Approximate values from a learned model for possibly hypothetical materials (not simulated directly):

Formula & Functional & Remark & Static relative permittivity \\
\hline
amorphous (Ti$_{0.76}$Hf$_{0.24}$)O$_2$ & ML-r2SCAN & a learned potential made the glass & 27.7 \\